Estimates, from a fitted model

# ML-estimated incompressibility [gigapascals]; ML-estimated characteristic Debye temperature [K]; ML-estimated volume per atom [Å³]
O6Sn2VY | 90 350 14.2
DyIn6V6 | 110 350 18.4
SrBi2O4 | 26 200 18.2
Ta0.52W0.48B | 340 540 10.6
CdCr2Ge2O8 | 170 510 11.2
Ti0.95Nb0.05 | 100 360 17.6
Mn3O7Sr (space group R-3, rhombohedral) | 90 430 11.7
Be0.1Zn0.9Te | 53 230 27
Li2CS3 | 18 270 19.7
SiC1.017B0.0144Ga0.0006 (space group P63mc, hexagonal) | 210 1100 10.4
Lu2SrO4 | 130 390 14.0
Be3Cr0.04Fe1.96Si6O18 | 140 690 11.4
NiO13Sn4TiW2 | 57 300 14.5
AsNbO | 190 420 14.5
AgMg2Yb | 45 220 24
xenotime-type AsErO4 | 140 440 12.8
Sn4Mo | 77 230 23
Sr2Mn3O8 | 130 470 12.4
fluorine | 4.0 160 15.2
indium monofluoride | 24 190 20
RhScSi | 160 430 15.8
Sm2AsC | 90 310 22
N2SmW | 230 440 12.7
Ge2MnTb2 (space group P4/nmm, tetragonal) | 90 300 21
SnV2Se7 | 37 180 23
BiTb2 | 61 190 29
cesium hexabromoselenate | 14 130 34
SiTa3 | 210 280 16.7
AgMnNbO4 | 130 350 12.5
Cd3Sn2O7 | 170 390 12.5
EuZn3 | 52 240 21
CaFe(GeO3)2 | 110 450 12.0